Calculated results with some random noise added

Q: What does approximate HSE06 give for Mg on Zn's site next to a vacancy of Zn in wurtzite ZnO?
A: The binding energy with pair and constituents neutral is -0.12 eV.

Task: estimate the approximate HSE06 result for the Cl-on-S substitution next to substitutional Cl on the S site in 2H-WS2 (remark: Cl_S–Cl_S(+2) has its parts in two layers).
Answer: binding energy with the Fermi level at the valence band's top 0.1 eV

Q: What does approximate HSE06 give for a nearest-neighbor pair of a F interstitial and substitutional C on the N sublattice in α-GaN (remark: C_N–F_i can rearrange into a lower defect; F_i can rearrange into a lower defect)?
A: The binding energy in the neutral charge state is 2.38 eV.

Q: What does approximate HSE06 give for a nearest-neighbor pair of zirconium at an yttrium site and silicon at an yttrium site in cubic Y2O3 [Ia-3]?
A: The association energy for Si_Y(-1) + Zr_Y(+1) → Si_Y–Zr_Y(0) is 0.52 eV.

Task: estimate the approximate HSE06 result for tin in place of one hafnium atom beside substitutional aluminum on the hafnium sublattice in monoclinic HfO2.
Answer: binding energy, neutral complex from neutral partners -0.01 eV

Task: estimate the approximate HSE06 result for the Ge_Si-Cl_i pair in c-Si.
Answer: pair binding energy at total charge 0 0.07 eV

Task: estimate the approximate HSE06 result for interstitial N adjacent to interstitial H in wurtzite AlN [P63mc].
Answer: pair binding energy at total charge -2 0.08 eV

Task: estimate the approximate HSE06 result for Sn on In's site next to a vacancy of O in bixbyite In2O3.
Answer: binding energy when E_F lies at mid-gap -1.09 eV

Task: estimate the approximate HSE06 result for a vacant Ca site beside O on the F site in alpha-CaF2 (remark: O_F–v_Ca(+1) can rearrange into a lower defect; the host may rearrange around O_F–v_Ca(+1); O_F–v_Ca can rearrange into a lower defect; the host may rearrange around O_F(+1); the host may rearrange around v_Ca(0)).
Answer: binding energy of the complex formed via O_F(+1) + v_Ca(0) → O_F–v_Ca(+1) 3.04 eV

Task: estimate the approximate HSE06 result for a nearest-neighbor pair of F on the O site and C replacing an O atom in HfZrO4 [Pc] (an ordered alloy).
Answer: association energy for C_O(-2) + F_O(-1) → C_O–F_O(-3) 0.32 eV

Task: estimate the approximate HSE06 result for N on O's site next to N on O's site in crystalline InGaZnO4, with Ga and Zn ordered in rows (remark: N_O–N_O(+3) may not be converged; the host may rearrange around N_O(+3); N_O(+3) may not be converged).
Answer: defect-pair binding energy for N_O(0) + N_O(+3) → N_O–N_O(+3) 3.07 eV

Q: What does approximate HSE06 give for the B_C-V_Si pair in 3C-SiC [F-43m] (remark: B_C–v_Si(0) can rearrange into a lower defect; v_Si can rearrange into a lower defect)?
A: The binding energy (positive if they attract) (between neutral defects) is 2.1 eV.